Estimates for ideal, clean interfaces

TiO(001) (C2/m)/YCu5(11-21) (P6/mmm) stack / ML-predicted r2SCAN+rVV10 / separation work: 2.26 J/m2